# Machine-learning estimates for known or invented materials (not first-principles results)

ML-r²SCAN run on Zr2Rb2Cs4O7(1 0 1) slab (space group P21/c) finished: ionization potential = 3.20 eV
ML-r²SCAN run on TiPbO4 (space group Pbca), (100) surface finished: ionization potential = 7.44 eV